Approximate values: calculated results with some random noise added.

The approximate DFT-r2SCAN value of the interface segregation energy with respect to a bulk-like site in Si0.5Ge0.5 for Sb substituting for Ge or Si at the Si0.5Ge0.5/Si(111) heterointerface (1.95 x 10^14 cm^-2) (remark: the alloy is an ordered stand-in) is -0.1 eV.
We consider the Si/Si0.75Ge0.25(001) heterostructure with Be replacing an interfacial Ge or Si atom (1.66 x 10^14 cm^-2) (remark: the alloy is an ordered stand-in), for which the approximate DFT-HSE06 interface segregation energy with respect to a bulk-like site in Si0.75Ge0.25 is 0.0 eV.
Modelling the Be-on-Al or Be-on-Ga substitutional defect at the interface of Al0.5Ga0.5As on (001) GaAs (1.56 x 10^14 cm^-2) with approximate DFT-r2SCAN, one finds that the interface segregation energy with respect to a bulk-like site in GaAs is 0.10 eV.
Modelling the Ge-on-Al or Ge-on-In substitutional defect at the interface of In0.5Al0.5As on (001) InP (1.43 x 10^14 cm^-2) with approximate DFT-HSE06, one finds that the interface segregation energy with respect to a bulk-like site in In0.5Al0.5As is -0.01 eV.
Approximate DFT-r2SCAN predicts the interfacial segregation energy (Si bulk reference) for Sb substituting for Ge or Si at the Si0.75Ge0.25/Si(001) heterointerface (0.84 x 10^14 cm^-2) (remark: the alloy is an ordered stand-in) to be -0.02 eV.
When P substituting for Ge or Si at the Si0.5Ge0.5/Si(110) heterointerface (1.19 x 10^14 cm^-2) (remark: the alloy is an ordered stand-in) is treated with approximate DFT-HSE06, the interface segregation energy with respect to a bulk-like site in Si0.5Ge0.5 is -0.09 eV.
With exchange and correlation described by approximate DFT-r2SCAN, the interface segregation energy with respect to a bulk-like site in In0.5Ga0.5P for sulfur substituted for phosphorus at the interface of In0.5Al0.5P grown on In0.5Ga0.5P(001) (1.55 x 10^14 cm^-2) is -0.02 eV.
The predicted interface segregation energy with respect to a bulk-like site in InP for the fluorine interstitial at the interface between In0.5Ga0.5As and the InP(001) substrate (0.72 x 10^14 cm^-2), using approximate DFT-r2SCAN, is about -0.17 eV.
[approximate DFT-HSE06] The interfacial segregation energy (Si bulk reference) for H_i at the Ge/Si(111) heterointerface (1.95 x 10^14 cm^-2) is about -0.05 eV.
If approximate DFT-r2SCAN is used for the Al-on-Ga or Al-on-In substitutional defect at the interface of In0.5Ga0.5P on (001) GaAs (0.78 x 10^14 cm^-2), the resulting interface segregation energy with respect to a bulk-like site in In0.5Ga0.5P is 0.07 eV.
Method: approximate DFT-HSE06; property: interface segregation energy with respect to a bulk-like site in Si0.5Ge0.5; structure: Ga in place of Ge or Si at the interface of Si0.5Ge0.5 on Ge(001) (1.55×10¹⁴ per cm²) (remark: the alloy is an ordered stand-in); value: about -0.11 eV.
